Properties predicted by machine learning for possibly hypothetical materials

Q: What does ML-r²SCAN give for the HS₂Tb (001) surface (space group P2₁/m)?
A: The γ_surf is 0.20 J/m².

Task: estimate the ML-r²SCAN result for the F₃O₁₀Sb₂ (310) surface (space group C2/c).
Answer: γ_surf 0.21 J/m²